Predictions of a model fitted to DFT (not first-principles results):

When silver tantalate/Ba0.5Sr0.5HfO3 on a (001) BaTiO3 substrate is calculated with an ML model of a dielectric-dependent hybrid + spin-orbit coupling (remark: this method failed a lab check), the Ev(AgTaO3) - Ev(Ba0.5Sr0.5HfO3) is 0.96 eV. We ran an ML model of a dielectric-dependent hybrid + spin-orbit coupling on lead metastannate/La0.5Y0.5ScO3 on a (001) LaScO3 substrate (remark: this method failed a lab check) and found that its Ev(PbSnO3) - Ev(La0.5Y0.5ScO3) is 0.57 eV. When Sr0.5Pb0.5TiO3/lead titanate on a (001) SrTiO3 substrate is calculated with an ML model of a dielectric-dependent hybrid + spin-orbit coupling (remark: this method failed a lab check), the Ev(Sr0.5Pb0.5TiO3) - Ev(PbTiO3) is -0.01 eV. We ran an ML model of a dielectric-dependent hybrid + spin-orbit coupling on β-Al0.5Ga1.5O3/β-Al1.25In0.25Ga0.5O3 on a (−201) β-Al0.75Ga1.25O3 substrate (remark: this method failed a lab check) and found that its Ev(β-Al0.5Ga1.5O3) - Ev(β-Al1.25In0.25Ga0.5O3) is 0.03 eV. When Sr0.5Pb0.5Zr0.75Ti0.25O3/NaSbO3 on Ca0.5Pb0.5HfO3(001) is calculated with an ML model of a dielectric-dependent hybrid + spin-orbit coupling (remark: this method failed a lab check), the Ev(Sr0.5Pb0.5Zr0.75Ti0.25O3) - Ev(NaSbO3) is 1.47 eV. When β-Al0.5In0.5GaO3/β-Al1.5Ga0.5O3 on a (001) β-Al0.5In0.25Ga1.25O3 substrate is calculated with an ML model of a dielectric-dependent hybrid + spin-orbit coupling (remark: this method failed a lab check), the Ev(β-Al0.5In0.5GaO3) - Ev(β-Al1.5Ga0.5O3) is 0.51 eV. We ran an ML model of a dielectric-dependent hybrid + spin-orbit coupling on Ba0.5Pb0.5ZrO3/PbTiO3 on SrTiO3(001) (remark: this method failed a lab check) and found that its Ev(Ba0.5Pb0.5ZrO3) - Ev(PbTiO3) is -0.32 eV. We ran an ML model of a dielectric-dependent hybrid + spin-orbit coupling on β-AlIn0.5Ga0.5O3/β-Al1.5In0.25Ga0.25O3 on a (001) β-Al0.25Ga1.75O3 substrate (remark: this method failed a lab check) and found that its Ev(β-AlIn0.5Ga0.5O3) - Ev(β-Al1.5In0.25Ga0.25O3) is 0.36 eV. We ran an ML model of a dielectric-dependent hybrid + spin-orbit coupling on SrZr0.5Ti0.5O3/silver antimonate on a (001) SrTiO3 substrate (remark: this method failed a lab check) and found that its Ev(SrZr0.5Ti0.5O3) - Ev(AgSbO3) is -0.80 eV. We ran an ML model of a dielectric-dependent hybrid + spin-orbit coupling on Ba0.5Ca0.5TiO3/CaHf0.5Ti0.5O3 on a (001) PbHf0.5Sn0.5O3 substrate (remark: this method failed a lab check) and found that its Ev(Ba0.5Ca0.5TiO3) - Ev(CaHf0.5Ti0.5O3) is 0.52 eV. We ran an ML model of a dielectric-dependent hybrid + spin-orbit coupling on sodium antimonate/lanthanum aluminate on a (001) LaAlO3 substrate (remark: this method failed a lab check) and found that its Ev(NaSbO3) - Ev(LaAlO3) is -0.92 eV. We ran an ML model of a dielectric-dependent hybrid + spin-orbit coupling on lanthanum scandate/SrZr0.75Ti0.25O3 on a (001) PbSnO3 substrate (remark: this method failed a lab check) and found that its Ev(LaScO3) - Ev(SrZr0.75Ti0.25O3) is 0.23 eV. We ran an ML model of a dielectric-dependent hybrid + spin-orbit coupling on LaAl0.5Sc0.5O3/strontium titanate on a (001) Ca0.5Pb0.5HfO3 substrate (remark: this method failed a lab check) and found that its Ev(LaAl0.5Sc0.5O3) - Ev(SrTiO3) is -0.40 eV. We ran an ML model of a dielectric-dependent hybrid + spin-orbit coupling on Sr0.5Ca0.5TiO3/SrHf0.25Ti0.75O3 on a (001) SrHf0.25Ti0.75O3 substrate (remark: this method failed a lab check) and found that its Ev(Sr0.5Ca0.5TiO3) - Ev(SrHf0.25Ti0.75O3) is 0.16 eV. We ran an ML model of a dielectric-dependent hybrid + spin-orbit coupling on potassium niobate/NaTa0.25Sb0.75O3 on a (001) LaScO3 substrate (remark: this method failed a lab check) and found that its Ev(KNbO3) - Ev(NaTa0.25Sb0.75O3) is 0.53 eV. When Sr0.5Ca0.5Zr0.75Hf0.25O3/BaTiO3 on SrZr0.25Hf0.75O3(001) is calculated with an ML model of a dielectric-dependent hybrid + spin-orbit coupling (remark: this method failed a lab check), the Ev(Sr0.5Ca0.5Zr0.75Hf0.25O3) - Ev(BaTiO3) is -0.93 eV. We ran an ML model of a dielectric-dependent hybrid + spin-orbit coupling on Ba0.5Sr0.5HfO3/CaSnO3 on Ba0.5Pb0.5TiO3(001) (remark: this method failed a lab check) and found that its Ev(Ba0.5Sr0.5HfO3) - Ev(CaSnO3) is 0.35 eV. We ran an ML model of a dielectric-dependent hybrid + spin-orbit coupling on silver tantalate/strontium stannate on a (001) KSbO3 substrate (remark: this method failed a lab check) and found that its Ev(AgTaO3) - Ev(SrSnO3) is 1.23 eV. When β-In0.25Ga1.75O3/β-Al0.25In0.5Ga1.25O3 on a (−201) β-Al2O3 substrate is calculated with an ML model of a dielectric-dependent hybrid + spin-orbit coupling (remark: this method failed a lab check), the Ev(β-In0.25Ga1.75O3) - Ev(β-Al0.25In0.5Ga1.25O3) is -0.25 eV. When PbZr0.25Hf0.75O3/strontium stannate on a (001) NaNbO3 substrate is calculated with an ML model of a dielectric-dependent hybrid + spin-orbit coupling (remark: this method failed a lab check), the Ev(PbZr0.25Hf0.75O3) - Ev(SrSnO3) is 1.62 eV. When SrZr0.5Ti0.5O3/silver niobate on a (001) SrTiO3 substrate is calculated with an ML model of a dielectric-dependent hybrid + spin-orbit coupling (remark: this method failed a lab check), the Ev(SrZr0.5Ti0.5O3) - Ev(AgNbO3) is -1.08 eV. We ran an ML model of a dielectric-dependent hybrid + spin-orbit coupling on SrSnO3/SrZr0.75Hf0.25O3 on BaSnO3(001) (remark: this method failed a lab check) and found that its Ev(SrSnO3) - Ev(SrZr0.75Hf0.25O3) is -0.07 eV. When BaTiO3/SrHfO3 on PbSnO3(001) is calculated with an ML model of a dielectric-dependent hybrid + spin-orbit coupling (remark: this method failed a lab check), the Ev(BaTiO3) - Ev(SrHfO3) is 0.87 eV. When PbHf0.5Ge0.5O3/BiGaO3 on SrHf0.75Sn0.25O3(001) is calculated with an ML model of a dielectric-dependent hybrid + spin-orbit coupling (remark: this method failed a lab check), the Ev(PbHf0.5Ge0.5O3) - Ev(BiGaO3) is -0.11 eV.